| formula | space group | method | interband ε2 (0.75 eV) |
|---|---|---|---|
| Ca2Y3Cu4Ge6 | P-3m1, no. 164 | ML-r²SCAN | 27.2 |